None of the values below was calculated or measured; each is a machine-learned estimate of what the named method would yield. Some random noise has been added.

In ML-estimated HSE06, the complex binding energy (sum of the two neutral formation energies minus that of the neutral pair) associated with substitutional Fe on the W site in the first coordination shell of the S_Se substitutional defect in bulk 2H-WSe2 is 0.1 eV.
What does ML-estimated HSE06 give for the neutral-state binding energy of the nearest-neighbour configuration of one Pd atom in place of a host Ga atom and interstitial Al in Ga2O3 (C2/m)? 1.3 eV.
Within ML-estimated HSE06, the pair binding energy (energy of the isolated neutral defects minus that of the neutral pair) for wurtzite AlN with Li occupying one Al site sitting right next to interstitial Pt comes to about 6.38 eV.
Next is the Te monovacancy in ZnTe after capturing the Ti interstitial, where ML-estimated HSE06 puts the complex binding energy (sum of the two neutral formation energies minus that of the neutral pair) at 1.7 eV.
ML-estimated HSE06 | the nearest-neighbour configuration of an added S atom on top of the layer and a single Zn adatom in monolayer MoS2 (remark: all defects neutral) | pairwise binding energy | 2.3 eV
Estimated pair stabilization energy (energy saved by combining two neutral defects into a neutral complex) for an adsorbed Cl atom immediately neighbouring a single S atom replacing Se in monolayer WSe2 (ML-estimated HSE06): 0.84 eV.
With ML-estimated HSE06, the pair binding energy (energy of the isolated neutral defects minus that of the neutral pair) for the Se-on-O substitution with an empty O lattice site as its nearest neighbour in wurtzite BeO is about 0.8 eV.
Checked the ML-estimated HSE06 pair binding energy (neutral charge states, negative if unbound) for wurtzite AlN with a single Sb atom replacing N sitting right next to Li at an interstitial site and got 0.2 eV.
If ML-estimated HSE06 is used for the nearest-neighbour configuration of a vacant W site and Mg at a site normally held by W in monolayer WSe2, the resulting neutral binding energy (referenced to the two isolated neutral defects, positive if pairing is favoured) is 0.35 eV.
The ML-estimated HSE06 functional places the binding energy (drop in energy from two distant neutral defects to one neutral pair) for a single W interstitial with a single Mg atom replacing B as its nearest neighbour in BN (P63/mmc) at about 4.8 eV.
What does ML-estimated HSE06 give for the binding energy (neutral pair relative to its separate neutral parts, positive if bound) of Na occupying one B site in the first coordination shell of Ge occupying one B site in zinc-blende BAs? 1.7 eV.
